These calculated values have been blurred a little, so none is exact

approximate HSE06 run on Si, substitutional N atom complexed with N in an interstitial position finished: pairing energy (Fermi energy at the conduction band edge, positive if bound) = 2.05 eV
approximate HSE06 run on zincblende Si0.5Ge0.5 in F-43m, Sn dopant on a Ge site complexed with F in an interstitial position, ordered alloy (remark: Sn_Ge–F_i(0) may not be converged; Sn_Ge(0) can rearrange into a lower defect; F_i can rearrange into a lower defect) finished: pairing energy (neutral defects, positive if bound) = 0.2 eV
approximate HSE06 run on β-Ga2O3 in C2/m, C on O's site next to interstitial Li (remark: the host may rearrange around C_O–Li_i(+3); the host may rearrange around C_O–Li_i(+4)) finished: transition level (3+/4+) above E_v = 1.88 eV
approximate HSE06 run on ferroelectric orthorhombic HfO2, La dopant on a Hf site complexed with a Sc dopant on a Hf site (remark: the host may rearrange around La_Hf–Sc_Hf(+1); the host may rearrange around La_Hf–Sc_Hf(0)) finished: donor level (0/+) above E_v = 0.93 eV